crystal & space group & system & functional & CV/V [MJ/(m³ K)] \\
\hline
Rb2AgVTe4 & P21/m & at 300 kelvin & ML-r2SCAN+rVV10 & 1.1 \\
RbBaFeO3 & Cmce & at 300 K & ML-r2SCAN+U & 1.9 \\
ZnSrAg2P2 & P-3m1 & at 300 kelvin & ML-r2SCAN meta-GGA & 2.0 \\
Mg9Cd3As4O22 & P4/mmm & at 300 K & ML-r2SCAN meta-GGA & 2.9 \\
Sr3As4 & Fdd2 & at 300 kelvin & ML-r2SCAN+rVV10 & 1.4 \\
RuBrCl6 & C2/c & at 300 kelvin & ML-r2SCAN+rVV10 & 1.5 \\
Ca3NBr3 & Pm-3m & at 300 kelvin & ML-r2SCAN meta-GGA & 1.5 \\
Sc8CdGa4Sb8S4 & P-42m & at 300 kelvin & ML-r2SCAN+rVV10 & 1.7 \\
TlLaTe2 & Fm-3m & at 300 kelvin & ML-r2SCAN+rVV10 & 1.1 \\
Ca3Zn2Fe(PdO3)6 & P-1 & at 300 kelvin & ML-r2SCAN+U & 2.7 \\
Na2HfSe3 & C2/m & at 300 kelvin & ML-r2SCAN meta-GGA & 1.7 \\
Y2TaPtO6 & P21/c & at 300 kelvin & ML-r2SCAN+U & 2.6 \\